Machine-learning estimates, not calculations

## film of Li (110) on Si-terminated CoSi (111) (FeSi type)
estimated r2SCAN+rVV10 results
remark: this method has passed no lab check, and failed one on pairs that react
work of separation: 2.6 J/m²

## film of TiAl (101) on LaGaO3 (120) (orthorhombic perovskite type)
estimated r2SCAN+rVV10 results
remark: this method failed a lab check: a work of adhesion's change between two substrates
work of separation: 2.1 J/m²

## YCu5 (10-10) on HfS2 (0001)
estimated r2SCAN+rVV10 results
remark: this method failed a lab check: work of separation
work of separation: 1.5 J/m²

## film of Ru (0001) on IrO2 (110) (rutile type)
estimated r2SCAN+rVV10 results
remark: this method has passed no lab check, and failed one on pairs that react
work of separation: 2.99 J/m²

## I4/mmm NbGa3(001) on Pnma Cr3C2(100)
estimated r2SCAN+rVV10 results
work of separation: 3.98 J/m²

## YB4 (001) on polar orthorhombic ZrO2 (100)
estimated r2SCAN+rVV10 results
remark: this method failed a lab check: work of separation
work of separation: 2.19 J/m²

## Pt3Si (11-1) on LaSn3 (110)
estimated r2SCAN+rVV10 results
work of separation: 2.51 J/m²

## film of Ce (001) on YTaO4 (−111) (M′-fergusonite type)
estimated r2SCAN+rVV10 results
remark: this method failed a lab check: a work of adhesion's change between two substrates
work of separation: 1.47 J/m²

## NbSb2 (20-1) on PbCl2 (001)
estimated r2SCAN+rVV10 results
remark: this method failed a lab check: work of separation
work of separation: 0.42 J/m²

## I4/mmm WSi2(001) on Fd-3m C(100)
estimated r2SCAN+rVV10 results
remark: this method failed a lab check: work of separation
work of separation: 3.04 J/m²

## rhombohedral BaTiO3 (11-20) on Mg3NF3 (100)
estimated r2SCAN+rVV10 results
work of separation: 0.84 J/m²

## PtSi (100) on TiB2 (0001)
estimated r2SCAN+rVV10 results
work of separation: 4.8 J/m²

## LaSe (100) on Ag (111)
estimated r2SCAN+rVV10 results
work of separation: 1.28 J/m²

## SrTe (100) on AlSb (110)
estimated r2SCAN+rVV10 results
work of separation: 0.28 J/m²

## MnIr (110) on Zn2V2O7 (111)
estimated r2SCAN+rVV10 results
remark: this method failed a lab check: work of separation
work of separation: 2.07 J/m²

## P63/mmc Mo2GaC(10-10) on P-6m2 MoP(10-10)
estimated r2SCAN+rVV10 results
work of separation: 2.39 J/m²

## TiSe (10-10) on HfN (100)
estimated r2SCAN+rVV10 results
work of separation: 1.08 J/m²

## NbIr3 (100) on CoCr2O4 (100)
estimated r2SCAN+rVV10 results
remark: this method failed a lab check: work of separation
work of separation: 3.16 J/m²

## PdHg (101) on Ba2OTe (001)
estimated r2SCAN+rVV10 results
remark: this method failed a lab check: work of separation
work of separation: 0.73 J/m²

## Fm-3m Rh(110) on R-3c AlF3(01-12)
estimated r2SCAN+rVV10 results
remark: this method failed a lab check: work of separation
work of separation: 0.44 J/m²

## Ag3Sn (100) on LaH2 (110)
estimated r2SCAN+rVV10 results
work of separation: 1.37 J/m²

## Nb4N5 (001) on HfH2 (112)
estimated r2SCAN+rVV10 results
work of separation: 2.84 J/m²

## Pm-3n V3Si(111) on Cmcm TlI(001)
estimated r2SCAN+rVV10 results
remark: this method failed a lab check: work of separation
work of separation: 1.24 J/m²

## LaZn (111) on KF (100)
estimated r2SCAN+rVV10 results
remark: this method failed a lab check: work of separation
work of separation: 0.44 J/m²